Machine-learning estimates, not calculations

{"formula": "LuS (100) (Fm-3m)/TiSi2 (001) (Cmcm)", "xc": "ML-predicted r2SCAN+rVV10", "separation work [J/m^2]": 1.58}
{"formula": "InBi (001) (P4/nmm)/WP2 (010) (Cmc21)", "xc": "ML-predicted r2SCAN+rVV10", "separation work [J/m^2]": 0.79}
{"formula": "OsAl2 (101) (I4/mmm)/ZrO2 (110) (Fm-3m)", "xc": "ML-predicted r2SCAN+rVV10", "separation work [J/m^2]": 2.11}
{"formula": "ThRh3 (100) (Pm-3m)/ZnSe2 (100) (Pa-3)", "xc": "ML-predicted r2SCAN+rVV10", "remark": "this method failed a lab check: work of separation", "separation work [J/m^2]": 3.25}
{"formula": "Pnma Ni2Si(001) on Fm-3m Cs2ZrCl6(100)", "xc": "ML-predicted r2SCAN+rVV10", "remark": "this method failed a lab check: work of separation", "separation work [J/m^2]": 0.35}
{"formula": "interface between Au (111) and AlN (10−10)", "xc": "ML-predicted r2SCAN+rVV10", "remark": "this method failed its lab check", "ideal work of separation (W_sep) [J/m^2]": 1.88}
{"formula": "Fm-3m Cs2SnCl6(111) on P-3m1 CaCd2As2(0001)", "xc": "ML-predicted r2SCAN+rVV10", "separation work [J/m^2]": 0.34}
{"formula": "Fm-3m Pt(111) on Pmc21 AlGaN2(110) [wurtzite (10-10)]", "xc": "ML-predicted r2SCAN+rVV10", "remark": "this method failed a lab check: work of separation", "separation work [J/m^2]": 2.49}
{"formula": "ZrW2 (100) (Fd-3m)/Ag (100) (Fm-3m)", "xc": "ML-predicted r2SCAN+rVV10", "separation work [J/m^2]": 3.05}
{"formula": "TiRu (110) (Pm-3m)/NaRhO2 (10-14) (R-3m)", "xc": "ML-predicted r2SCAN+rVV10", "remark": "this method failed a lab check: work of separation", "separation work [J/m^2]": 3.29}
{"formula": "Na (111) (Im-3m)/YAlO3 (110) (Pnma)", "xc": "ML-predicted r2SCAN+rVV10", "remark": "this method failed a lab check: work of separation", "separation work [J/m^2]": 0.77}
{"formula": "Fm-3m Co2MnSn(100) on Fm-3m HfC(100)", "xc": "ML-predicted r2SCAN+rVV10", "separation work [J/m^2]": 3.46}
{"formula": "PbSe (111) (Fm-3m)/SrGeO3 (10-1) (C2/c)", "xc": "ML-predicted r2SCAN+rVV10", "separation work [J/m^2]": 0.43}
{"formula": "Fm-3m Au(110) on Aea2 Si2CN4(100)", "xc": "ML-predicted r2SCAN+rVV10", "remark": "this method failed a lab check: work of separation", "separation work [J/m^2]": 1.05}
{"formula": "V5Si3 (101) (I4/mcm)/Ti3O (10-10) (P-31c)", "xc": "ML-predicted r2SCAN+rVV10", "separation work [J/m^2]": 4.28}
{"formula": "ZrNi3 (10-11) (P63/mmc)/BiVO4 (110) (C2/c)", "xc": "ML-predicted r2SCAN+rVV10", "remark": "this method failed a lab check: work of separation", "separation work [J/m^2]": 3.3}
{"formula": "WC (10-10) (P-6m2)/Cr (110) (Im-3m)", "xc": "ML-predicted r2SCAN+rVV10", "separation work [J/m^2]": 5.32}
{"formula": "CaMg2Sb2 (10-11) (P-3m1)/MgO (100) (Fm-3m)", "xc": "ML-predicted r2SCAN+rVV10", "separation work [J/m^2]": 0.51}
{"formula": "IrGe4 (10-11) (P3121)/Sr2Ta2O7 (010) (Cmcm)", "xc": "ML-predicted r2SCAN+rVV10", "remark": "this method failed a lab check: work of separation", "separation work [J/m^2]": 0.54}
{"formula": "Pt (100) (Fm-3m)/TiSi (001) (Pnma)", "xc": "ML-predicted r2SCAN+rVV10", "separation work [J/m^2]": 4.88}
{"formula": "LiPb (10-11) (R-3m)/V6Si5 (010) (Ibam)", "xc": "ML-predicted r2SCAN+rVV10", "separation work [J/m^2]": 1.72}
{"formula": "K(110) on Li3PO4(110) (lithiophosphate structure)", "xc": "ML-predicted r2SCAN+rVV10", "remark": "this method failed a lab check: a work of adhesion's change between two substrates", "ideal work of separation (W_sep) [J/m^2]": 0.39}
{"formula": "MoSi2 (110) (I4/mmm)/WB2 (0001) (P63/mmc)", "xc": "ML-predicted r2SCAN+rVV10", "separation work [J/m^2]": 5.03}
{"formula": "MnPt (001) (P4/mmm)/CaS (100) (Fm-3m)", "xc": "ML-predicted r2SCAN+rVV10", "remark": "this method failed a lab check: work of separation", "separation work [J/m^2]": 1.21}
{"formula": "YPt3 (100) (Pm-3m)/TaAs (103) (I41md)", "xc": "ML-predicted r2SCAN+rVV10", "separation work [J/m^2]": 3.14}
{"formula": "Hf (10-11) (P63/mmc)/KPrS2 (10-14) (R-3m)", "xc": "ML-predicted r2SCAN+rVV10", "remark": "this method failed a lab check: work of separation", "separation work [J/m^2]": 1.32}
{"formula": "HfSiO4 (101) (I41/amd)/ZrO2 (100) (P42/nmc)", "xc": "ML-predicted r2SCAN+rVV10", "separation work [J/m^2]": 2.31}
{"formula": "Y2C (0001) (R-3m)/Mo3Ga (111) (Pm-3n)", "xc": "ML-predicted r2SCAN+rVV10", "separation work [J/m^2]": 2.95}
{"formula": "PtSn (10-10) (P63/mmc)/ZnGeAs2 (101) (I-42d)", "xc": "ML-predicted r2SCAN+rVV10", "remark": "this method failed a lab check: work of separation", "separation work [J/m^2]": 1.13}
{"formula": "RbDyO2 (10-14) (R-3m)/Bi2O2Se (101) (I4/mmm)", "xc": "ML-predicted r2SCAN+rVV10", "separation work [J/m^2]": 0.75}
{"formula": "Mo (100) (Im-3m)/Pd3Sn (100) (Pm-3m)", "xc": "ML-predicted r2SCAN+rVV10", "separation work [J/m^2]": 4.28}
{"formula": "GaAs (100) (F-43m)/BAs (110) (F-43m)", "xc": "ML-predicted r2SCAN+rVV10", "separation work [J/m^2]": 1.52}